Estimates for ideal, clean interfaces

According to estimated r²SCAN+rVV10, trigonal HfTe<sub>2</sub>(0001)/hexagonal PdTe(10-10) has a work of separation of 0.3 J/m². According to estimated r²SCAN+rVV10, Pm-3m LaPd3(111) on Pm-3m YB6(111) has a work of separation of 3 J/m². At the estimated r²SCAN+rVV10 level, cubic Bi<sub>2</sub>Ru<sub>2</sub>O<sub>7</sub>(110)/trigonal HfSe<sub>2</sub>(0001) (remark: this method failed a lab check: work of separation) shows a work of separation of 0.6 J/m². According to estimated r²SCAN+rVV10, hexagonal YB<sub>2</sub>(11-20)/hexagonal Re(10-10) has a work of separation of 4 J/m². According to estimated r²SCAN+rVV10, Fm-3m ScAs(100) on P6/mmm LaCu2(0001) has a work of separation of 1.6 J/m². At the estimated r²SCAN+rVV10 level, orthorhombic V<sub>3</sub>B<sub>4</sub>(001)/orthorhombic CuSe<sub>2</sub>(101) shows a work of separation of 3.9 J/m². At the estimated r²SCAN+rVV10 level, orthorhombic Co<sub>2</sub>Si(001)/orthorhombic FeAl<sub>6</sub>(001) shows a work of separation of 3.8 J/m². At the estimated r²SCAN+rVV10 level, hexagonal Nb<sub>2</sub>AlC(0001)/cubic ErMg(100) shows a work of separation of 3.1 J/m².